CaNi<sub>2</sub>Sn<sub>2</sub> [Imma, No. 74] / ML-r2SCAN meta-GGA / imaginary part of the interband dielectric function at 0.75 eV 39.2
Y23VCu14Pd7Pt9 [Pnma] / ML-r2SCAN meta-GGA / imaginary part of the interband dielectric function at 0.75 eV 54
SrIr<sub>2</sub>SiAs [P4/mmm, No. 123] / ML-r2SCAN meta-GGA / imaginary part of the interband dielectric function at 0.75 eV 13.2
La<sub>2</sub>Y<sub>2</sub>Fe<sub>2</sub>Te<sub>4</sub>S<sub>3</sub> [C2/m, No. 12] / ML-r2SCAN meta-GGA / imaginary part of the interband dielectric function at 0.75 eV 3.80